Estimated by a model fitted to DFT

formula; symmetry; case; method; remark; result
beta-Ga2O3; -; Sc substituting for Ga directly beside one In atom in place of a host Ga atom; ML-HSE06; -; pair binding energy for a Fermi level at mid-gap 0.01 eV
zinc-blende GaAs; -; nearest-neighbour configuration of the Cl_i defect and a vacant Ga site; estimated HSE06; -; binding energy (Fermi level at the valence band's top) 1.53 eV
zinc-blende InP; F-43m; Cl_P-H_i complex; ML-estimated HSE06; -; neutral binding energy 1.07 eV
C; Fd-3m; Li interstitial and the Si-on-C substitution side by side; estimated HSE06; shallow levels aren't counted; transition level above valence band (0/-1) 4.41 eV
α-Al2O3; -; As_Al-F_i complex; ML-predicted HSE06; shallow levels aren't counted; thermodynamic +1/0 level above the valence band 4.14 eV
InGaZnO4; P2/m; Be on the In sublattice next to one Ba atom in place of a host Zn atom, an ordered alloy; ML-estimated HSE06; -; binding energy (positive if they attract) (Ba_Zn(+1) + Be_In(0) → Ba_Zn–Be_In(+1)) 1.35 eV
polar orthorhombic HfO2; -; Sn substituting for Hf adjacent to the Ta_Hf substitutional defect; ML-estimated HSE06; -; pair binding energy (Sn_Hf(-2) + Ta_Hf(-3) → Sn_Hf–Ta_Hf(-5)) -0.47 eV
3C-GaP; -; complex of substitutional Be on the Ga sublattice and a K interstitial; ML-HSE06; -; binding energy of the pair in charge state 0 0.52 eV
bulk 2H-WS2; -; F_S substitutional defect and substitutional Y on the W site on neighbouring sites; estimated HSE06; shallow levels aren't counted; -1/-2 level, VBM-referenced 1.26 eV
3C-SiC; -; +2 state of diffusing He interstitials; ML-HSE06; -; diffusion barrier 2.13 eV
beta-Si3N4; -; Sr at a site normally held by Si adjacent to a single Sn atom replacing Si; ML-estimated HSE06; -; binding energy (positive if they attract) (between neutral defects) 0.4 eV
germanium; -; Be interstitial and a single Al atom replacing Ge side by side; surrogate HSE06; -; binding energy with pair and constituents neutral 0.89 eV
c-Si; -; Cu_i interstitial beside Pt in place of one Si atom; ML-predicted HSE06; -; association energy for Pt_Si(0) + Cu_i(+1) → Pt_Si–Cu_i(+1) 0.49 eV
HfZrO4; -; diffusing Cu interstitials carrying total charge +2, ordered ferroelectric; surrogate r2SCAN; -; activation energy for migration 1.68 eV
In2O3; -; interstitially diffusing Fe in charge state +1, bixbyite; surrogate r2SCAN; -; migration barrier 0.56 eV
zinc-blende SiGe; F-43m; F_Ge-K_i complex, an ordered alloy; ML-predicted HSE06; -; binding energy evaluated at the valence band's top 0.05 eV
alpha-quartz GeO2; -; nearest-neighbor pair of F replacing an O atom and a Be_Ge substitution; ML-HSE06; -; stabilization energy of the pair in Be_Ge(0) + F_O(+1) → Be_Ge–F_O(+1) 1.28 eV
wurtzite AlN; P63mc; Na at an interstitial site adjacent to a single Fe interstitial; estimated HSE06; -; binding energy at E_F = mid-gap -0.35 eV
bulk 2H-MoS2; -; Si-on-Mo substitution immediately neighbouring the Hf_Mo substitutional defect; ML-HSE06; shallow levels aren't counted; ε(-1/-2) referenced to the valence band edge 0.58 eV
ZnO; P63mc; F interstitial, q = +1, wurtzite; ML-predicted HSE06; -; migration barrier 1.69 eV
wurtzite GaN; P63mc; Ge on Ga's site next to P on Ga's site; estimated HSE06; shallow levels aren't counted; transition level above valence band (+3/+1) 2.41 eV
CuAu-I ordered InGaAs2; P-4m2; complex of a Sc atom occupying a Ga site and Sn at an In site, an ordered alloy; ML-HSE06; -; complex binding energy for total charge +1 0 eV
rhombohedral LaAlO3; -; Al on O's site next to Ta on La's site; surrogate HSE06; -; complex binding energy, Al_O(-1) + Ta_La(0) → Al_O–Ta_La(-1) 1.7 eV
hafnon, HfSiO4; -; Ba_Si-C_O pair; estimated HSE06; -; charge-conserving binding energy for Ba_Si(0) + C_O(+4) → Ba_Si–C_O(+4) 6.27 eV